Surrogate-model predictions

ML-r²SCAN+rVV10 gives Ir(111) grown on Ti5Si3(0001) a work per unit area to separate the interface into two free surfaces of 5.8 J m⁻².

ML-r²SCAN+rVV10 predicts that bcc W(110) grown on Pt2Ge3(201) has a work per unit area to separate the interface into two free surfaces of 3.9 J m⁻².

ML-r²SCAN+rVV10 gives IrGe(001) grown on Ag2O3(110) (remark: this method failed a lab check: work of separation) a work per unit area to separate the interface into two free surfaces of 3.7 J m⁻².

ML-r²SCAN+rVV10 gives Hf2Ge(211) grown on HfSiO4(101) (remark: this method failed a lab check: work of separation) a work per unit area to separate the interface into two free surfaces of 1.7 J m⁻².

ML-r²SCAN+rVV10 predicts that NaBiO3(0001) grown on ScAl3N4(010) [wurtzite (11-20)] has a work per unit area to separate the interface into two free surfaces of 1.2 J m⁻².

ML-r²SCAN+rVV10 predicts that I4/mmm WSi2(001) on P63/mmc BaAgP(0001) (remark: this method failed a lab check: work of separation) has a work per unit area to separate the interface into two free surfaces of 0.9 J m⁻².

ML-r²SCAN+rVV10 predicts that a Ga(010) coating on Mo-terminated Mo3Si(001) (remark: this method has passed no lab check, and failed one on pairs that react) has a reversible work per unit area to separate the interface into two free surfaces of 3.6 J m⁻².

ML-r²SCAN+rVV10 predicts that R-3 ZnPdF6(0001) on P21 Te2O5(10-1) has a work per unit area to separate the interface into two free surfaces of 0.7 J m⁻².

ML-r²SCAN+rVV10 gives ZrH2(101) grown on HfSi2(010) a work per unit area to separate the interface into two free surfaces of 2.6 J m⁻².

ML-r²SCAN+rVV10 gives LaBi(100) grown on Ba3SiO5(001) (remark: this method failed a lab check: work of separation) a work per unit area to separate the interface into two free surfaces of 0.7 J m⁻².

ML-r²SCAN+rVV10 predicts that Imma NiFe2O4(100) [spinel (110)] on R-3m CuAlO2(01-12) has a work per unit area to separate the interface into two free surfaces of 1.4 J m⁻².

ML-r²SCAN+rVV10 predicts that TiGa3(112) grown on RbI(110) (remark: this method failed a lab check: work of separation) has a work per unit area to separate the interface into two free surfaces of 0.3 J m⁻².